1. Cs5LiBi2 [P63/mmc]: ML-r²SCAN+rVV10 and r²SCAN highest polar longitudinal optical phonon frequency 337 cm-1
2. orthorhombic Al2In5Ga3Se15 [#36]: ML-r²SCAN+rVV10 and r²SCAN highest polar longitudinal optical phonon frequency 404 cm-1
3. CoFeO2 [R3c]: ML-r²SCAN+U and HSE06 highest polar longitudinal optical phonon frequency 613 cm-1
4. orthorhombic CdGeSe2 [#26]: ML-r²SCAN+rVV10 and r²SCAN highest polar longitudinal optical phonon frequency 243 cm-1
5. Zn2SnGe2Se8 [I-4]: ML-r²SCAN and r²SCAN+rVV10 highest polar longitudinal optical phonon frequency 299 cm-1
6. monoclinic La4N2O3 [#12]: ML-r²SCAN and r²SCAN+rVV10 highest polar longitudinal optical phonon frequency 612 cm-1
7. orthorhombic Cs3Ga2FeTeSe2O3 [#46]: ML-r2SCAN highest polar longitudinal optical phonon frequency 719 cm-1
8. orthorhombic Sb2O2(SeO4) [#18]: ML-r²SCAN+rVV10 and r²SCAN highest polar longitudinal optical phonon frequency 937 cm-1
9. orthorhombic RaUO4 [#57]: ML-r2SCAN highest polar longitudinal optical phonon frequency 778 cm-1
10. SrTi(YS3)2 [R-3]: ML-r2SCAN highest polar longitudinal optical phonon frequency 365 cm-1
11. tetragonal ThOSe [#129]: ML-r2SCAN highest polar longitudinal optical phonon frequency 536 cm-1
12. rhombohedral RbCa12Si4O18(SO4)2F [#166]: ML-r2SCAN highest polar longitudinal optical phonon frequency 1163 cm-1
13. orthorhombic RbMgNbO4 [#33]: ML-r2SCAN highest polar longitudinal optical phonon frequency 925 cm-1
14. RbSc(SeO4)2 [C2/m]: ML-r2SCAN highest polar longitudinal optical phonon frequency 999 cm-1
15. monoclinic YInI4 [#12]: ML-r²SCAN+rVV10 and HSE06 highest polar longitudinal optical phonon frequency 189 cm-1
16. orthorhombic SnGeS2 [#26]: ML-r²SCAN and r²SCAN+rVV10 highest polar longitudinal optical phonon frequency 328 cm-1
17. tetragonal Ca5La5In2Fe3O20 [#107]: ML-r²SCAN+U and HSE06 highest polar longitudinal optical phonon frequency 735 cm-1
18. cubic NiIn2O4 [#197]: ML-r²SCAN+rVV10 and r²SCAN highest polar longitudinal optical phonon frequency 613 cm-1
19. monoclinic KBrF6 [#4]: ML-r²SCAN and r²SCAN+rVV10 highest polar longitudinal optical phonon frequency 629 cm-1
20. monoclinic Na2Cu2SeO6 [#12]: ML-r²SCAN and HSE06 highest polar longitudinal optical phonon frequency 705 cm-1
21. Rb2GeO2 [P-1]: ML-r2SCAN highest polar longitudinal optical phonon frequency 699 cm-1
22. orthorhombic BaSiPbSe4 [#40]: ML-r²SCAN and r²SCAN+rVV10 highest polar longitudinal optical phonon frequency 458 cm-1
23. triclinic Y7ScO12 [#2]: ML-r2SCAN highest polar longitudinal optical phonon frequency 644 cm-1
24. Na15Re3Tc2O25 [P42nm]: ML-r2SCAN highest polar longitudinal optical phonon frequency 922 cm-1
25. rhombohedral Ba6BiRh(BO3)6 [#148]: ML-r2SCAN highest polar longitudinal optical phonon frequency 1323 cm-1
26. rhombohedral ZnMoF6 [#148]: ML-r²SCAN+U and HSE06 highest polar longitudinal optical phonon frequency 657 cm-1
27. monoclinic CsAu2ICl2 [#11]: ML-r²SCAN+rVV10 and r²SCAN highest polar longitudinal optical phonon frequency 295 cm-1
28. triclinic ZnCr2Se2S2O12 [#1]: ML-r²SCAN+U and HSE06 highest polar longitudinal optical phonon frequency 1193 cm-1
29. triclinic CeCuSe2(Se2) [#2]: ML-r²SCAN and HSE06 highest polar longitudinal optical phonon frequency 262 cm-1
30. BiCrF6 [R-3]: ML-r²SCAN+U and HSE06 highest polar longitudinal optical phonon frequency 623 cm-1
31. Ba2CoSbO6 [I4/m]: ML-r2SCAN highest polar longitudinal optical phonon frequency 691 cm-1
32. monoclinic LiHSeO4 [#14]: ML-r²SCAN and r²SCAN+rVV10 highest polar longitudinal optical phonon frequency 3116 cm-1